- orthorhombic NaBaPS4 (space group Pnma, No. 62): ML-r2SCAN and r2SCAN+rVV10 ε_inf 4.09
- hexagonal NaY2Ru6O12 (space group P-6, No. 174): ML-r2SCAN elastic shear modulus 72 GPa